Learned estimates of DFT results for materials that may not exist

VIr/H-terminated diamond(001) metal-semiconductor junction by ML-DFT (r2SCAN) -> interface energy 2.97 J/m²
Ga/c-BN(001) metal-semiconductor junction by ML-DFT (r2SCAN) -> interface energy 4.28 J/m²
CoSi/AlN(000-1) metal-semiconductor junction by ML-DFT (r2SCAN) -> interface energy 2.45 J/m²
TiNi/4H-SiC(0001) metal-semiconductor junction by ML-DFT (r2SCAN) -> interface energy 1.17 J/m²
VIr/CdS(000-1) metal-semiconductor junction by ML-DFT (r2SCAN) -> interface energy 0.83 J/m²
Pt2Te3/Si(111) metal-semiconductor junction, with segregated Bi by ML-DFT (r2SCAN) -> interface energy 0.22 J/m²
Ti2Pd/InAs(001) metal-semiconductor junction by ML-DFT (r2SCAN) -> interface energy 0.04 J/m²
VCoSi/InGaP2(110) metal-semiconductor junction by ML-DFT (r2SCAN) -> interface energy 1.52 J/m²